Output of a DFT surrogate for known or invented materials:

| Compound | Space group | Case | Method | Remark | Result |
|---|---|---|---|---|---|
| melt-quenched amorphous Sn0.47Mg0.29Ge0.12P0.12O1.77 | - | - | ML-r2SCAN+rVV10 | a learned potential made the glass | Young's modulus E 108 GPa |
| tetragonal Ta5Ru10ZnSi4 | P4/m | - | ML-r²SCAN | - | Drude plasma energy ħΩ_p 2.7 eV |
| a-Ni0.86Ta0.08Zr0.06 | - | - | ML-r²SCAN | a learned potential made the glass; the modulus is about 15% above a fully relaxed glass's | Young's modulus E 130 GPa |
| monoclinic CsCu2AuS2 | C2/m | S-on-Cu antisite defect (S_Cu) | ML-HSE | further charges may be stable | (0/+1) CTL above the VBM 0.4 eV |